Approximate values from a learned model (not calculations)

At the ML-r²SCAN+rVV10 level, cubic LiI(100)/monoclinic Ag<sub>2</sub>ZnSiO<sub>4</sub>(010) (remark: this method failed a lab check) shows a work of separation (WoS) of 0.81 J/m2.

According to ML-r²SCAN+rVV10, Ia-3 Dy2O3(110) on P2/c ScNbO4(110) (remark: this method failed a lab check) has a work of separation (WoS) of 2.72 J/m2.

According to ML-r²SCAN+rVV10, Fm-3m KCl(100) on C2/m As2Te3(100) (remark: this method failed a lab check) has a work of separation (WoS) of 0.18 J/m2.

At the ML-r²SCAN+rVV10 level, cubic MgAl<sub>2</sub>O<sub>4</sub>(110)/orthorhombic Si<sub>2</sub>CN<sub>4</sub>(100) (remark: this method failed a lab check) shows a work of separation (WoS) of 1.87 J/m2.

According to ML-r²SCAN+rVV10, tetragonal TaAs(101)/monoclinic Ba<sub>2</sub>Bi<sub>2</sub>O<sub>5</sub>(100) (remark: this method failed a lab check) has a work of separation (WoS) of 1.55 J/m2.

At the ML-r²SCAN+rVV10 level, Fm-3m Pt(110) on Pm-3m CuAu3(111) (remark: this method failed a lab check) shows a work of separation (WoS) of 3.30 J/m2.

At the ML-r²SCAN+rVV10 level, rhombohedral LiPb(11-20)/orthorhombic LaFeO<sub>3</sub>(100) (remark: this method failed a lab check) shows a work of separation (WoS) of 1.26 J/m2.

According to ML-r²SCAN+rVV10, hexagonal LaCu<sub>2</sub>(0001)/cubic SrPd<sub>2</sub>(100) (remark: this method failed a lab check) has a work of separation (WoS) of 2.61 J/m2.

At the ML-r²SCAN+rVV10 level, orthorhombic OsP<sub>2</sub>(101)/rhombohedral KNdS<sub>2</sub>(10-14), lattice match 2 (remark: this method failed a lab check) shows a work of separation (WoS) of 0.96 J/m2.

At the ML-r²SCAN+rVV10 level, trigonal CaZn<sub>2</sub>As<sub>2</sub>(10-11)/tetragonal ZnGa<sub>2</sub>Se<sub>4</sub>(100) (remark: this method failed a lab check) shows a work of separation (WoS) of 0.29 J/m2.

At the ML-r²SCAN+rVV10 level, cubic Si(111)/hexagonal CaTa<sub>4</sub>O<sub>11</sub>(10-12) (remark: this method failed a lab check) shows a work of separation (WoS) of 1.69 J/m2.

At the ML-r²SCAN+rVV10 level, cubic CuS<sub>2</sub>(100)/tetragonal Hf<sub>3</sub>Te<sub>2</sub>(001) (remark: this method failed a lab check) shows a work of separation (WoS) of 0.43 J/m2.